The numbers that follow are not calculations or measurements: all are machine-learned estimates of what the specified method would give. Some random noise has been added.

Applied to silicon containing substitutional S on the Si site and substitutional In as nearest neighbours (remark: all defects neutral), ML-estimated HSE06 gives the defect-pair binding energy as 2.16 eV.
The short answer is that the ML-estimated HSE06 neutral-pair binding energy (positive when the pair is more stable than its separate neutral parts) for the nearest-neighbour pair of a substitutional Pd atom and O on a host lattice site in silicon is 2.1 eV.
Q: What is the ML-estimated HSE06 neutral binding energy (referenced to the two isolated neutral defects, positive if pairing is favoured) for Zn on the Si sublattice next to a single La atom replacing Ge in SiGe, ordered as zinc blende (the real alloy is random)? A: 1.6 eV.
We report the ML-estimated HSE06 capture energy (drop in energy on adding one neutral interstitial to the neutral cluster) for vanadium at an interstitial site attached to a vacancy decorated with two Ga on adjacent substitutional sites in germanium as about 2.83 eV.
System: the first-neighbour pair formed by substitutional Pd on the Ge site and a substitutional F atom in Ge; functional: ML-estimated HSE06; binding energy (cost of moving the two defects far apart, all species neutral): about 2.26 eV.
[ML-estimated HSE06] The pair binding energy for the first-neighbour pair formed by the Zr_i defect and Be on the Si sublattice in SiGe, ordered as zinc blende (the real alloy is random) (remark: all defects neutral) is about 2.2 eV.
Note on the nearest-neighbour pair of a substitutional Sn atom and Co on a host lattice site in silicon (remark: all defects neutral): defect-defect binding energy with ML-estimated HSE06 is about 0.53 eV.
The ML-estimated HSE06 result for the binding energy (energy released when two neutral defects form a neutral pair) of Se on the Si sublattice adjacent to an interstitial Co atom in Si (Fd-3m) is about 0.7 eV.
